Task: estimate the ML-r2SCAN+rVV10 with HSE06 band edges result for an As(01-12) contact to ML MoSSe (S side down) (remark: this method failed a lab check).
Answer: electron injection barrier 0.28 eV

Task: estimate the ML-r2SCAN+rVV10 with HSE06 band edges result for a HfSiS contact to ML GeSe (remark: this method failed a lab check).
Answer: electron injection barrier 1.40 eV